Estimates, from a fitted model

Columns: ML-estimated stiffness coefficient C44 [GPa]; ML-estimated characteristic Debye temperature [K]
AgErRb2Br6: 6.6 138
CoTlI3: 5.9 110
Hf2Yb3Ni2: 26 180
Nb1.24Fe1.76: 80 427
GaAl7Mn6Ge6O30: 57 549
InSi: 24 259
Sr2CdO3 (No. 164): 57 391
Cu2WCl10: 6.7 155
Mg0.34PbSb0.66O3 (No. 221): 63 338
Co0.5Ar0.5: 28 266
Sm3NiIr6: 76 236
Mn1.93Co0.5Fe0.47Ca0.12Al1.98Si3O12: 100 717
Pr0.9Ca0.1 (No. 194): 16 149
Al0.3Sc0.7N: 160 826
SmRhPt5: 80 282
Co0.8Mn0.2: 130 441
NaBr0.25Cl0.75O3: 12 307
Cs2NaBi0.25Tb0.75Br6 (Fm-3m): 8.0 141
Fe0.9977As0.0023: 120 468
Co2LuB2C: 60 423
Cu0.01Zn0.99: 40 333
K0.06Na0.94Cl: 12 307
N0.9975B0.0025: 0.43 81.4
Cu2C: 41 396
zinc dihydride (ZnH2): 14 326
Zn3Ni: 66 355
CeS0.2O1.8: 51 390
RuSi2 (P6222): 120 603
CoV: 100 415
ordered ClCs0.5K0.5: 5.3 176
Sn3ZrO8: 90 557
Ce4BaO7: 46 343